Provenance: each value below was estimated by a machine-learned model emulating the named method, and none was calculated or measured. Some random noise has been added.

Entry for one B atom in place of a host Hf atom as a nearest neighbour of the F-on-O substitution in HfSiO4: surrogate HSE06 pair binding strength (energy by which the neutral pair lies below its separate neutral constituents) = 6.42 eV.
Applied to the nearest-neighbour pair of a vacancy left by a missing Sc atom and Ca occupying one Sc site in bixbyite Sc2O3 (remark: all defects neutral), surrogate HSE06 gives the pairwise binding energy as about -1.1 eV.
Within the surrogate HSE06 approximation, the pairing energy (isolated neutral defects minus neutral pair, positive if bound) for the first-neighbour pair formed by H on the As sublattice and the Au interstitial in zinc-blende BAs takes the value 4.43 eV.
In the case of an extra Pt atom between lattice sites next to Nb at a site normally held by In in bixbyite In2O3, the defect binding energy (pair and separate parts all uncharged, positive means bound) from surrogate HSE06 is 0.8 eV.
For the nearest-neighbour configuration of P at a site normally held by O and Te on the O sublattice in Y2O3 (Ia-3) (remark: all defects neutral), surrogate HSE06 gives the binding energy as about 1.40 eV.
Our surrogate HSE06 estimate of the pair dissociation energy (energy needed to split the neutral pair into isolated neutral defects) for a complex of interstitial S and Cu at a site normally held by Sc at nearest-neighbour separation in bixbyite Sc2O3 is 2.3 eV.
The short answer is that the surrogate HSE06 pairwise binding energy for the nearest-neighbour configuration of Zr at an interstitial site and P on the Cd sublattice in CdTe (F-43m) (remark: all defects neutral) is 2.84 eV.
For a vacancy on the Al sublattice in the first coordination shell of a single Zr atom replacing La in rhombohedral LaAlO3, the surrogate HSE06 neutral-pair binding energy (positive when the pair is more stable than its separate neutral parts) is 4.3 eV.
Density functional theory with surrogate HSE06 puts the pair binding energy for H substituting for O and an interstitial Mo atom on neighbouring sites in SnO2 (P42/mnm) (remark: all defects neutral) at 2.1 eV.
Evaluating the binding energy (neutral pair relative to its separate neutral parts, positive if bound) for an interstitial Na atom directly beside the La_Ga substitutional defect in GaN with surrogate HSE06 gives about 0.7 eV.
As for Si on the Ge sublattice next to a single F atom replacing O in quartz-type GeO2, the pair binding strength (energy by which the neutral pair lies below its separate neutral constituents) with surrogate HSE06 comes out at 0.9 eV.
The surrogate HSE06 result for the pairing energy (isolated neutral defects minus neutral pair, positive if bound) of Ge on the Hf sublattice directly beside one C atom in an interstitial position in Hf0.5Zr0.5O2 in hafnia's polar orthorhombic form, with Hf and Zr in alternate (001) planes is about 2.5 eV.
The surrogate HSE06 result for the neutral binding energy (referenced to the two isolated neutral defects, positive if pairing is favoured) of a single Mn interstitial directly beside an extra Mn atom between lattice sites in β-Si3N4 is 1.49 eV.
